Read every value below as a machine-learned estimate of what the stated method would give, not as a calculation or measurement. Some random noise has been added.

For the binding energy (energy released when two neutral defects form a neutral pair) for the nearest-neighbour pair of the Cu_i defect and an extra O atom between lattice sites in zircon, ZrSiO4, the ML-predicted HSE06 value is 2.6 eV.
With the ML-predicted r2SCAN functional, the segregation energy for one As atom in place of a host Si atom where Nb meets Si(001) (remark: an idealized interface) works out to -0.4 eV.
Property: pairing energy (isolated neutral defects minus neutral pair, positive if bound); system: the nearest-neighbour configuration of S at a site normally held by O and a vacancy on the In sublattice in crystalline InGaZnO4, with Ga and Zn ordered in rows; ML-predicted HSE06 value: about 2.34 eV.
Based on ML-predicted r2SCAN+rVV10, the relaxed adhesion energy (work per area to split the interface, minimized over which surface keeps the impurity) for the Sn(100)/SiC(11-20) (4H structure) interface with 7.5e14 O atoms per square centimetre (remark: this method failed its lab check) is estimated at 3.2 J/m².
At the ML-predicted r2SCAN+rVV10 level, the interfacial work of separation (both surfaces relaxed, impurity retained by the one that binds it more strongly) for the Au(001)-on-VB(111) (CrB structure) interface carrying N at a dose of 3.8e14 cm^-2 (remark: this method has passed no lab check, and failed one on pairs that react) is 2.2 J/m².
Property: best-site segregation energy; system: Se at a site normally held by Si at the interface between Zr3Cu4Si2 and Si(110) (remark: an idealized interface); ML-predicted r2SCAN value: -2.30 eV.
The pair binding energy obtained with ML-predicted HSE06 for a complex of interstitial Au and F at an interstitial site at nearest-neighbour separation in Ge (Fd-3m) (remark: all defects neutral) is 1.3 eV.
What does ML-predicted HSE06 give for the interstitial trapping energy (energy before capture minus energy after, neutral charge states throughout) of the dopant-decorated vacancy InV in Ge (Fd-3m) after capturing the Zn interstitial? about 3.35 eV.
If you need the neutral binding energy (referenced to the two isolated neutral defects, positive if pairing is favoured) for vanadium on the W sublattice immediately neighbouring the Fe-on-W substitution in monolayer WS2, ML-predicted HSE06 gives about 0.8 eV.
Next is a single Mo adatom immediately neighbouring Re substituting for W in monolayer WS2, where ML-predicted HSE06 puts the neutral binding energy (referenced to the two isolated neutral defects, positive if pairing is favoured) at 2.30 eV.
